ML-r2SCAN gives LaLu(CN2)3 (space group R3c) a total (electronic + ionic) dielectric constant of 10.
ML-r2SCAN gives the (011) surface plane of ScMn2O5 (space group Cmcm) a surface energy γ of 0.9 J m-2.
ML-HSE06 predicts that Ga2Mg3Se6 (space group R3) has an estimated band gap of 2.4 eV.
ML-HSE06 gives HfSrYO4 (space group P2_1/m) an estimated band gap of 0.2 eV.
ML-r2SCAN gives a pair of Ir_Sr and Sr_Ir antisite defects in Ir5Sr9O24 (space group R-3c) (charge: 0) an energy cost of swapping two nearby atoms of 3.8 eV.
an ML model of a dielectric-dependent hybrid + SOC predicts that CaSnO3/La0.5Bi0.5GaO3 on Sr0.5Ca0.5HfO3(001) (remark: this method failed a lab check) has a VBO (CaSnO3 relative to La0.5Bi0.5GaO3) of -1.3 eV.
ML-r2SCAN gives the (010) surface plane of Nb15O37 (space group C2) a surface energy γ of 0.9 J m-2.
ML-r2SCAN gives the (011) surface plane of cesium peroxide (Cs2O2) (space group Immm) a VBM depth below vacuum of 1.6 eV.
ML-r2SCAN gives AmKSeSO8 (space group P-3) a hole effective mass mh* of 28 mₑ.
ML-r2SCAN predicts that the (11-20) surface plane of Fe3TeO6 (space group R-3) has a VBM depth below vacuum of 4.7 eV.
ML-HSE06 gives the (11-1) surface plane of KAsV2O7 (space group P2/c) (from the bulk band edges) a VBM depth below vacuum of 8.0 eV.
ML-r²SCAN+U gives CaCr3O13P3 (space group P2_1/m) a hole effective mass mh* of 9 mₑ.
ML-r²SCAN+rVV10 predicts that SnRhSr (space group P4/nmm) has an estimated band gap of 0.0 eV.
ML-r²SCAN+rVV10 with HSE06 band edges gives monolayer MoTe2 contacted by Ti (11-20) (remark: this method failed a lab check) an electron Schottky barrier of 0.8 eV.
ML-r2SCAN predicts that Bi2ThGd (space group R-3m) has a modulus of rigidity of 33 GPa.
ML-r2SCAN predicts that the (110) surface plane of Pb2Pt (space group I4/mcm) has a surface energy γ of 0.4 J m-2.
ML-r²SCAN, quasi-harmonic to first order predicts that Ca4Si23 (space group Pm-3n) has a direction-averaged linear expansion coefficient αL(300 K) computed with the r2SCAN functional of 11 ×10⁻⁶ K⁻¹.
ML-r²SCAN+rVV10 predicts that amorphous Si–N (31 at.% Si and 69 at.% N, density 2.440 g/cm³) (remark: a learned potential made the glass) has an elastic modulus of 246 GPa.
ML-r2SCAN predicts that CrGeO3 (space group Cc) has an estimated band gap of 1.4 eV.
ML-r²SCAN, quasi-harmonic to first order gives Sc9CrPPt11 (space group Pnma) a direction-averaged linear expansion coefficient αL(300 K) computed with the r2SCAN functional of 11 ×10⁻⁶ K⁻¹.
ML-r²SCAN with hybrid band edges predicts that amorphous HfO2 on SiGe (remark: a learned potential made the glass; this method failed a lab check) has an electron barrier height of 2.0 eV.
ML-r²SCAN+rVV10 predicts that monolayer PdSe2 contacted by V (110) has an unrelaxed separation energy per unit area of 5.5 J m-2.
ML-r²SCAN+rVV10 with HSE06 band edges gives Pnma SrZrO3(010) on F-43m ErNiSb(110), fit 2 (remark: 4f levels left out) a VBO (SrZrO3 relative to ErNiSb) of -4.1 eV.
ML-HSE06 predicts that ZnCu5O8 (space group F-43m) has an estimated band gap of 1.1 eV.